A fitted model's guesses.

1. KBaYB₆O₁₂ [#25]: ML-r²SCAN and r²SCAN+rVV10 optical dielectric constant 2.68
2. Sc₇In₈BiS₂₄ [#36]: ML-DD-RSH-CAM with spin-orbit coupling estimated bandgap 2.75 eV
3. Ti₅N₆ [#65], neutral N vacancy (VN), at the N-rich extreme: ML-DFT-r2SCAN defect formation enthalpy ΔH_f 2.38 eV
4. W₃Cr₃Mn₂ [#47]: ML-DFT-r2SCAN formation energy 0.19 eV/atom
5. P-3m1 SrZn2As2(10-11) on P-4m2 InGaAs2(112) [zincblende (110)]: ML-r²SCAN+rVV10 with HSE06 band edges band offset VBM(SrZn₂As₂) − VBM(InGaAs₂) 0.41 eV
6. Mg₂Zr₂Ti₂PC₂ [#12]: ML-DFT-r2SCAN formation energy -0.75 eV/atom
7. UHfW2C4 [P2/m], (111) surface: ML-DFT-r2SCAN WF 3.35 eV
8. Ag2ZnGeS4 [I-42m], Ti on Ge's site: ML-r²SCAN with HSE06 band edges (remark: further charges may be stable) acceptor ionization energy (0/1-) 1.66 eV
9. Ra₂LuBiO₆ [#225]: ML-DFT-r2SCAN optical dielectric constant 4.61
10. P4/nmm LaOCl(001) on F-43m HoNiSb(110): ML-r²SCAN+rVV10 with HSE06 band edges (remark: 4f levels left out) band offset VBM(LaOCl) − VBM(HoNiSb) -4.38 eV
11. orthorhombic Ti₉Se₂(010)/cubic InP(110) contact: ML-r²SCAN+rVV10 with HSE06 band edges (remark: this method failed a lab check) Φ_Bn 0.28 eV
12. Ti3Ta2InGaSi [P21/m]: ML-DFT-HSE06 estimated bandgap 0.00 eV
13. W5Os [C2/m]: ML-DFT-r2SCAN K_0 334 GPa
14. Be2CdZn2Se5 [I-4m2]: ML-r²SCAN+rVV10 formation energy -0.81 eV/atom
15. Si₀.₃₇₅Ge₀.₆₂₅/Si₀.₉₆₈₇₅Ge₀.₀₃₁₂₅ heterojunction grown on Si₀.₇₅Ge₀.₂₅(110): ML-HSE06 + SOC (remark: this method failed a lab check) band offset CBM(Si₀.₉₆₈₇₅Ge₀.₀₃₁₂₅) − CBM(Si₀.₃₇₅Ge₀.₆₂₅) -0.25 eV
16. S8In2Bi [C2/m]: ML-DFT-r2SCAN estimated bandgap 0.27 eV
17. K2Li3Nd5I8Br12 [C222], (001) surface: ML-r²SCAN+rVV10 (remark: 4f levels left out) IP 6.74 eV
18. NaLi₁₁Ag₆BiSb₅ [#115]: ML-DFT-r2SCAN estimated bandgap 0.37 eV
19. NdOI [#129]: ML-DFT-r2SCAN (remark: without LO-TO splitting) highest Γ-point phonon frequency 483 cm⁻¹
20. Pbca HfO2(011) on I4/m Ba2CaWO6(001): ML-r²SCAN+rVV10 (remark: this method failed a lab check) work of interfacial separation 2.14 J/m²
21. amorphous As11Sb18Te53Se18: an ML model of a learned potential volumetric mass density 5.60 g/cc
22. AgInTe₂ [#122], Ta substituting for In (TaIn): ML-r²SCAN+rVV10 with HSE06 band edges (remark: further charges may be stable) trap level E_t − E_v (1+/0) 0.64 eV
23. Al₃Ag electrode on HfSiO₄: ML-DFT-r2SCAN (remark: a learned potential made the glass; this method failed a lab check) gate electrode EWF 3.88 eV
24. ScBO₃(001) surface [#2]: ML-DFT-r2SCAN surface energy 0.75 J/m²